Surrogate-model predictions

compound  functional  remark  work of separation [J/m²]
Bi$_{2}$Ir$_{2}$O$_{7}$(100)/CdP$_{2}$(100) interface  ML-r²SCAN+rVV10  this method failed a lab check: work of separation  1.43
ZrMo$_{2}$(111)/HfIr$_{3}$(111) interface  ML-r²SCAN+rVV10  -  5.84
BP(111)B/Rb$_{2}$S(111) interface  ML-r²SCAN+rVV10  -  0.56
Sn(110)/Cu$_{3}$Ge(100) interface  ML-r²SCAN+rVV10  -  1.67
CuBSe$_{2}$(101)/BaSe(100) interface  ML-r²SCAN+rVV10  -  0.83
TiN(001) in contact with NiSi$_{2}$(111)  ML-r²SCAN+rVV10  this method has passed no lab check, and failed one on pairs that react  1.7
Zr$_{3}$Si(100)/RbLaO$_{2}$(10$\bar{1}$4) interface  ML-r²SCAN+rVV10  this method failed a lab check: work of separation  1.4
R-3m B13C2(01-15) on P6/mmm TaB2(0001)  ML-r²SCAN+rVV10  -  4.59